# Predictions of a model fitted to DFT for possibly hypothetical materials (not calculations)

When Mg₄Ag₃Ga intermetallic in P4/mmm, No. 123 is calculated with ML-r²SCAN, the B0 is 65 GPa.
We ran ML-r2SCAN+rVV10 on (NF₃)₂·HF in C2, No. 5 and found that its estimated band gap is 7.09 eV.
We ran ML-r2SCAN+D3 on melt-quenched amorphous Ge₀.₀₉Se₀.₉₁ (remark: a learned potential made the glass) and found that its per-atom formation energy is 0.02 eV atom⁻¹.
When melt-quenched amorphous Si–C (79 at.% Si and 21 at.% C, 2.174 g/cm3) is calculated with ML-r2SCAN+rVV10 (remark: a learned potential made the glass), the energy of formation ΔEf is 0.35 eV atom⁻¹.
When the strontium scandium fluoride SrSc₂F₈ in C2/m, No. 12 is calculated with ML-r²SCAN, the directionally averaged lattice thermal conductivity κl at 300 K for a monoisotopic composition (Peierls–Boltzmann equation, r2SCAN) is 2.96 W/mK.
We ran an ML model of a dielectric-dependent hybrid+SOC on PbSnO3/PbSn0.5Ti0.5O3 on KSbO3(001) (remark: this method failed a lab check) and found that its Ec(PbSn₀.₅Ti₀.₅O₃) - Ec(PbSnO₃) is 0.36 eV.
When a CrCo₂Ga contact on c-BN(110) is calculated with ML-r²SCAN, the interfacial energy γ is 4.17 J/m2.
We ran an ML model of the study of adsorption in HSE06+D4 (starting from r2SCAN's structures) on the (10-10) surface of niobium germanide Nb₃Ge₄ in P6₃/m, No. 176 and found that its ΔE_ads of F (HSE06-D4) is -1.96 eV.
When the scandium molybdenum carbide Sc₁₂MoC₇ in Cm, No. 8 is calculated with ML-r²SCAN, the bare plasma frequency ωpl is 1.46 eV.
We ran ML-r2SCAN+rVV10 on melt-quenched amorphous SiHfLaOxNy (Si:Hf:La = 54:29:17, O:N = 72:28) (remark: a learned potential made the glass) and found that its Young's modulus E is 112 GPa.
When melt-quenched amorphous In₀.₆₂Sn₀.₂₉Ge₀.₀₉O₁.₆₉ is calculated with ML-r2SCAN+rVV10 (remark: a learned potential made the glass), the mass per unit volume is 6.60 g/cm3.
When the (001) surface of scandium aluminum titanium oxide ScAlTiO₅ in Pbca, No. 61 is calculated with an ML model of the study of adsorption in HSE06+D4 (starting from r2SCAN's structures), the HSE06-D4 adsorption energy of OH is 1.71 eV.